Machine-learning estimates for known or invented materials (not first-principles results):

| Compound | Method | Unrelaxed work of separation [J/m²] |
|---|---|---|
| 1L ZrS₂/Tl (0001) interface | ML-r2SCAN+rVV10 | 0.64 |
| 1L HfSe₂/Mo (111) interface | ML-r2SCAN+rVV10 | 1.67 |
| monolayer GaS on Ta(110) | ML-r2SCAN+rVV10 | 4.96 |
| 1L PtS₂/TaS₂ interface | ML-r2SCAN+rVV10 | 0.29 |
| 1L GaTe/Cd (0001) interface | ML-r2SCAN+rVV10 | 0.35 |
| 1L BiOI/NiSi₂ (111) interface | ML-r2SCAN+rVV10 | 0.28 |
| 1L WSe₂/Ag (100) interface | ML-r2SCAN+rVV10 | 0.68 |
| 1L PdSe₂/Ag (100) interface | ML-r2SCAN+rVV10 | 1.00 |
| 1L Sb₂Te₃/Bi (011̄2) interface | ML-r2SCAN+rVV10 | 0.36 |
| 1L WSi₂N₄/Ru (112̄0) interface | ML-r2SCAN+rVV10 | 0.87 |
| 1L α-In₂Se₃ (octahedral In down)/TiC (100) interface | ML-r2SCAN+rVV10 | 0.57 |
| monolayer GaSe on TiC(100) | ML-r2SCAN+rVV10 | 0.40 |